monoclinic Bi7Ti3Hf2LaO22 (C2/m) by ML-r2SCAN+U => bulk modulus 107 GPa
a-In–Ba–O–N (27.7 at.% In, 17 at.% Ba, 49.3 at.% O and 6.1 at.% N) by ML-r2SCAN with HSE06's shift (remark: a learned potential made the glass; this method failed a lab check) => predicted Tauc optical gap 2.4 eV
GaAs/In0.125Al0.875As0.4375P0.5625 interface, strained to GaP (110) by ML-HSE06 + SOC (remark: this method failed a lab check) => valence band discontinuity ΔEv (positive if higher in GaAs) 0.8 eV
a-Al–Si–O–N (29.5 at.% Al, 9.3 at.% Si, 58.2 at.% O and 3.1 at.% N) by ML-r2SCAN+rVV10 (remark: a learned potential made the glass) => formation energy per atom (E_form) -3.0 eV per atom
HfPdAg (I-43m) by ML-r2SCAN => Drude plasma energy ħΩ_p 4.1 eV
Al (100) (Fm-3m)/SrZrO3 (001) (Pnma) interface by ML-r2SCAN+rVV10 with HSE06 band edges (remark: this method failed a lab check) => barrier height ΦBn 0.7 eV
Bi7TaSi8O28 (P1) by ML-r2SCAN => formation energy -2.3 eV per atom
tetragonal Al2Ni3P (P4/mmm), (001) slab by ML-RPBE => DFT-RPBE adsorption energy E_ads of O 0.3 eV